Calculated results with some random noise added

At the approximate hybrid DFT (HSE06) level, P on C's site next to a vacancy of C in 4H-SiC (space group P63mc) shows a transition level (+/-) above E_v of 2.19 eV.

According to approximate hybrid DFT (HSE06), a Ge(Si)-Ge(Si) pair in β-silicon nitride (remark: Ge_Si–Ge_Si(-4) has rearranged away from the named sites; Ge_Si–Ge_Si(-4) may not be converged; some electrons of Ge_Si–Ge_Si(-4) may be the host's own) has a transition level (2-/4-) above E_v of 5.66 eV.